Surrogate-model predictions

crystal, functional, remark, interface separation energy [J/m2]
tetragonal Nb5Ge3(101) deposited on orthorhombic perovskite NaMgF3(010), estimated r2SCAN+rVV10, this method failed a lab check: work of separation, 1.02